Within ML-DFT (PBEsol), Ti₃N₂ (P3̄m1) is found to have an average volume per atom of 11.0 A^3/atom.

V12CoCu3Pd19Pt4 (P4/m) was studied in ML-r2SCAN meta-GGA, where its average volume per atom equals 14.1 A^3/atom.

Within ML-r2SCAN+rVV10, BaMnSn₂Te₄ (Cmcm) is found to have an average volume per atom of 34.1 A^3/atom.

Pd₂AuZn (Fm3̄m) was studied in ML-r2SCAN meta-GGA, where its average volume per atom equals 15.1 A^3/atom.

CdSi₈Ge₂Br₆ (P4₂/mnm) was studied in ML-r2SCAN meta-GGA, where its average volume per atom equals 27.4 A^3/atom.

Within ML-r2SCAN meta-GGA, Nb₄Bi₂NiZn₆ (P2/m) is found to have an average volume per atom of 18.0 A^3/atom.

Within ML-r2SCAN+U, AgPb₂O₄ (P6̄) is found to have an average volume per atom of 15.8 A^3/atom.

SrScAu₃ (I4mm) was studied in ML-DFT-LDA, where its average volume per atom equals 21.5 A^3/atom.

Within ML-r2SCAN+rVV10, C16H12BrMoSe2 (P-1) is found to have an average volume per atom of 11.7 A^3/atom.

Within ML-r2SCAN+rVV10, Cu(SeCN)₂ (C2/m) is found to have an average volume per atom of 17.9 A^3/atom.

Within ML-r2SCAN+rVV10, Mg14ZnBi (Amm2) is found to have an average volume per atom of 22.3 A^3/atom.

Sr₂RuOF₆ (Pban) was studied in ML-r2SCAN meta-GGA, where its average volume per atom equals 14.2 A^3/atom.

Cr₃Ir₂Cd (P4/mmm) was studied in ML-r2SCAN meta-GGA, where its average volume per atom equals 14.9 A^3/atom.

TiRhBN (P4/nmm) was studied in ML-r2SCAN meta-GGA, where its average volume per atom equals 10.11 A^3/atom.

CuHf(BO₃)₂ (R3m) was studied in ML-r2SCAN+U, where its average volume per atom equals 10.6 A^3/atom.

Within ML-r2SCAN+U, Mg2V3O8 (P1) is found to have an average volume per atom of 10.8 A^3/atom.

Sr₂₄Ta₈Zn₄₃ (P1) was studied in ML-r2SCAN meta-GGA, where its average volume per atom equals 24.3 A^3/atom.

Within ML-r2SCAN meta-GGA, Sc8SiGe6PdO27 (P21/c) is found to have an average volume per atom of 11.2 A^3/atom.

Within ML-r2SCAN meta-GGA, GdIrPtGa (Pmmm) is found to have an average volume per atom of 17.7 A^3/atom.

La₂Ta₃Ti₂Ag₃O₁₆ (Cc) was studied in ML-r2SCANh, where its average volume per atom equals 12.5 A^3/atom.

Al₂Ga₂AgAu₃ (C2/m) was studied in ML-r2SCAN meta-GGA, where its average volume per atom equals 18.2 A^3/atom.

Within ML-HSE06 hybrid DFT, BeTeO4 (I41/amd) is found to have an average volume per atom of 10.08 A^3/atom.

Cu₇Mg₆O₁₉ (P1̄) was studied in ML-r2SCAN+U, where its average volume per atom equals 10.08 A^3/atom.

Within ML-r2SCAN+rVV10, Se15H17ClP2O (P-1) is found to have an average volume per atom of 18.1 A^3/atom.

La₄Sc₂AlTl₂P₉ (Fmmm) was studied in ML-r2SCAN meta-GGA, where its average volume per atom equals 23.7 A^3/atom.

MgCuGa₁₁ (P3̄) was studied in ML-r2SCAN meta-GGA, where its average volume per atom equals 18.0 A^3/atom.

Within ML-r2SCAN meta-GGA, TiNiAl (P6̄2m) is found to have an average volume per atom of 13.9 A^3/atom.

Tl₃OBr (P6₃/mmc) was studied in ML-r2SCAN+rVV10, where its average volume per atom equals 27.3 A^3/atom.

Within ML-r2SCAN meta-GGA, K₂Pb₃ThF₁₂ (P6̄) is found to have an average volume per atom of 16.0 A^3/atom.

Ni₂ZnAl (P4/mmm) was studied in ML-DFT (PBEsol), where its average volume per atom equals 11.5 A^3/atom.

Within ML-r2SCAN meta-GGA, Y₄CuAg₃ (P4/mmm) is found to have an average volume per atom of 23.1 A^3/atom.

Within ML-r2SCAN+rVV10, Hf₃Ti₂NbC₆ (Pm) is found to have an average volume per atom of 11.5 A^3/atom.